Machine-learning estimates, not calculations

| compound | theory | remark | work of separation [J/m²] |
|---|---|---|---|
| inverse perovskite Ti<sub>3</sub>InN(100) covered by hexagonal MgB<sub>2</sub>(10-11) | ML-estimated r²SCAN+rVV10 | - | 3.17 |
| hexagonal Zr<sub>5</sub>Al<sub>3</sub>C(10-11) covered by monoclinic ZrTe<sub>3</sub>(001) | ML-estimated r²SCAN+rVV10 | - | 1.86 |
| P6/mmm YGa2(11-20) on I4/mmm TiH2(101) | ML-estimated r²SCAN+rVV10 | - | 1.82 |
| cubic TiRu(100) covered by L12 PaIr<sub>3</sub>(100) | ML-estimated r²SCAN+rVV10 | - | 6.09 |
| P42/mnm MgTa2O6(100) on R-3m RbLaSe2(10-14) | ML-estimated r²SCAN+rVV10 | - | 0.75 |
| Zr-terminated SrZrO<sub>3</sub>(101) covered by Cu(001) | ML-estimated r²SCAN+rVV10 | this method failed a lab check: a work of adhesion's change between two substrates | 1.32 |
| vacancy-ordered double perovskite Cs<sub>2</sub>ZrCl<sub>6</sub>(100) covered by body-centered cubic Nb(110) | ML-estimated r²SCAN+rVV10 | this method failed a lab check: work of separation | 0.32 |
| cubic CoSi<sub>2</sub>(111) covered by orthorhombic TaNi<sub>3</sub>(001) | ML-estimated r²SCAN+rVV10 | - | 3.99 |
| face-centered cubic Pt(110) covered by orthorhombic BaPd(111) | ML-estimated r²SCAN+rVV10 | - | 3.23 |
| orthorhombic AlInN<sub>2</sub>(010) [wurtzite (10-10)] covered by cubic SrO(100) | ML-estimated r²SCAN+rVV10 | - | 1.05 |
| orthorhombic CaTiO<sub>3</sub>(100) covered by α-Al(111) | ML-estimated r²SCAN+rVV10 | this method failed a lab check: work of separation | 1.13 |
| monoclinic Pb<sub>2</sub>O<sub>3</sub>(10-2) covered by face-centered cubic Pd(100) | ML-estimated r²SCAN+rVV10 | this method failed a lab check: work of separation | 1.65 |